Machine-learning estimates, not calculations

Fd-3m MgCu2(111) on R-3m B(10-11) was studied in ML-r2SCAN+rVV10 (remark: this method failed a lab check: work of separation), where its work of separation W_sep equals 3.87 J m-2.
Within ML-r2SCAN+rVV10, Fm-3m Cu(111) on Pm-3m ZrRu(100) is found to have a work of separation W_sep of 3.51 J m-2.
Ir(001) deposited on ZrSi(210) was studied in ML-r2SCAN+rVV10 (remark: this method has passed no lab check, and failed one on pairs that react), where its work of separation W_sep equals 5.15 J m-2.
P63/mmc PtSn(10-10) on Cmcm AgCuS(010) was studied in ML-r2SCAN+rVV10 (remark: this method failed a lab check: work of separation), where its work of separation W_sep equals 1.17 J m-2.
Within ML-r2SCAN+rVV10, I4/mcm Cr5B3(101) on I4/mmm K2MgH4(001) (remark: this method failed a lab check: work of separation) is found to have a work of separation W_sep of 0.77 J m-2.
Pa-3 PtAs2(110) on R-3 CaSnO3(01-12) was studied in ML-r2SCAN+rVV10, where its work of separation W_sep equals 0.87 J m-2.
P63/mmc Tc(10-11) on P213 CoSi(110) was studied in ML-r2SCAN+rVV10, where its work of separation W_sep equals 4.39 J m-2.
Within ML-r2SCAN+rVV10, ZnTe(111)B with a PtIn2(111) overlayer (remark: this method failed a lab check: work of separation) is found to have a work of separation W_sep of 0.98 J m-2.
Ba(110) deposited on B-terminated HfB2(0001) was studied in ML-r2SCAN+rVV10 (remark: this method has passed no lab check, and failed one on pairs that react), where its work of separation W_sep equals 3.14 J m-2.
KDyS2(10-14) with a NbSi2(0001) overlayer was studied in ML-r2SCAN+rVV10 (remark: this method failed a lab check: work of separation), where its work of separation W_sep equals 0.93 J m-2.
Within ML-r2SCAN+rVV10, TiN(100) with a ScSb(100) overlayer is found to have a work of separation W_sep of 1.16 J m-2.
Tl(0001) deposited on MoO2(010) was studied in ML-r2SCAN+rVV10 (remark: this method has passed no lab check, and failed one on pairs that react), where its work of separation W_sep equals 0.66 J m-2.
Within ML-r2SCAN+rVV10, NaBr(100) with a cubic CuI(110) overlayer is found to have a work of separation W_sep of 0.21 J m-2.
Pd2B(110) with a ZrC(100) overlayer was studied in ML-r2SCAN+rVV10, where its work of separation W_sep equals 2.06 J m-2.
LaSeF(0001) with a SrIn2P2(0001) overlayer was studied in ML-r2SCAN+rVV10, where its work of separation W_sep equals 0.99 J m-2.
Dy2O2Te(101) with a WSi2(110) overlayer was studied in ML-r2SCAN+rVV10 (remark: this method failed a lab check: work of separation), where its work of separation W_sep equals 1.3 J m-2.